Formula; Method; Remark; Formation energy [eV atom⁻¹]
amorphous Cu54In26Si20 oxide; ML-r2SCAN+rVV10; a learned potential made the glass; -1.84